{"formula": "PTO (PbTiO3)", "sg": "Pbam, orthorhombic", "case": "lead self-interstitial (Pb_i), in the growth regime where the defect forms most readily", "xc": "ML-r2SCAN with HSE06 band edges", "remark": "further charges may be stable", "formation energy with Fermi level in mid gap [eV]": 4.50}
{"formula": "ScGeH3CO3", "sg": "R-3, rhombohedral", "case": "lead dopant on a scandium site (Pb_Sc), in the growth regime where the defect forms most readily", "xc": "ML-r2SCAN with HSE06 band edges", "remark": "further charges may be stable", "formation energy with Fermi level in mid gap [eV]": 1.71}
{"formula": "zinc tantalate (ZnTa2O6)", "sg": "Pbcn, orthorhombic", "case": "iridium dopant on a zinc site (Ir_Zn), in the growth regime where the defect forms most readily", "xc": "ML-r2SCAN with HSE06 band edges", "remark": "further charges may be stable", "formation energy with Fermi level in mid gap [eV]": 0.11}
{"formula": "ZnY2GeO6", "sg": "Ibca, orthorhombic", "case": "yttrium self-interstitial (Y_i), in the growth regime where the defect forms most readily", "xc": "ML-r2SCAN with HSE06 band edges", "remark": "further charges may be stable", "formation energy with Fermi level in mid gap [eV]": 3.25}
{"formula": "strontium gallate (SrGa2O4)", "sg": "P2_1/c, monoclinic", "case": "silicon dopant on a gallium site (Si_Ga), in the growth regime where the defect forms most readily", "xc": "ML-r2SCAN with HSE06 band edges", "remark": "further charges may be stable", "formation energy with Fermi level in mid gap [eV]": -0.90}
{"formula": "magnesium silicide (Mg2Si)", "sg": "Fm-3m, cubic", "case": "cobalt in an interstitial position (Co_i)", "xc": "an ML model of the study of a defect (r2SCAN, against HSE06's band edges)", "remark": "further charges may be stable", "defect's formation energy in mid-gap, under the growth that favours it [eV]": 1.55}
{"formula": "wurtz-stannite HgCu2SiS4", "case": "magnesium dopant on a copper site (Mg_Cu), in the growth regime where the defect forms most readily", "xc": "ML-r2SCAN with HSE06 band edges", "remark": "further charges may be stable", "formation energy with Fermi level in mid gap [eV]": 0.60}
{"formula": "Ge4Te3Se4", "sg": "P-1, triclinic", "case": "nitrogen dopant on a selenium site (N_Se), in the growth regime where the defect forms most readily", "xc": "ML-r2SCAN+rVV10 with HSE06 band edges", "remark": "further charges may be stable", "formation energy with Fermi level in mid gap [eV]": 2.42}